Surrogate-model predictions for materials that may not exist (not first-principles results):

Calculations on K3 Sn2 Te6 U1 (#12) with ML-r²SCAN+rVV10 yield an effective mass of holes of 0.97 m₀.

With an ML model of a dielectric-dependent hybrid + spin-orbit coupling, we obtain for β-Al0.25In0.5Ga1.25O3/β-Al1.5Ga0.5O3 on β-Al0.75In0.5Ga0.75O3(−201) (remark: this method failed a lab check) a CBO (second layer relative to the first layer) of 1.04 eV.

With ML-r2SCAN, we obtain for As1 Ba3 Ni1 O9 Ru1 (#164) an electron effective mass m* of 8.7 m₀.

With ML-r2SCAN, we obtain for Bi4 O7 (#10) (temperature: 300) an isotope-pure κph at T = 300 K, averaged over directions (BTE, r2SCAN) of 1.18 W/(m K).

With ML-r2SCAN, we obtain for K2 O7 Te1 U1 (#14) an estimated band gap of 2.33 eV.

With ML-r2SCAN, we obtain for Dy8 P7 Ta2 (#25) an E_f of -1.43 eV atom⁻¹.

Calculations on K1 N1 Sn1 (#176) with ML-r2SCAN yield a bulk modulus B0 of 28.8 GPa.

Calculations on Tm5S7 (C2/m) with ML-r²SCAN+rVV10 yield a G-modulus of 47.1 GPa.

Calculations on a Pt (001) coating on MgSiN₂ (010) with ML-r²SCAN+rVV10 (remark: this method failed a lab check) yield a work of interfacial separation per unit area of 2.33 J/m².

With ML-r2SCAN, we obtain for (SiO₂)₀.₈₁₇(B₂O₃)₀.₁₄₂(La₂O₃)₀.₀₄₁ glass (remark: a learned potential made the glass) a zero-frequency dielectric constant of 4.71.

With ML-r2SCAN, we obtain for RuSb deposited on ZnSe (001) a γ_int of 0.93 J/m².

With ML-r2SCAN, we obtain for In3 Mg3 Y2 (#47) an E_f of -0.42 eV atom⁻¹.